# Properties predicted by machine learning for known or invented materials

ML-DFT (r2SCAN) predicts that ScNb2B4 (No. 71) has a plasma frequency of 4.4 eV.
ML-r2SCAN with HSE06 band edges gives interstitial yttrium in Y2MoO5 (No. 12) (in the growth regime where the defect forms most readily) (remark: further charges may be stable) a formation energy (E_F = E_g/2) of 3.6 eV.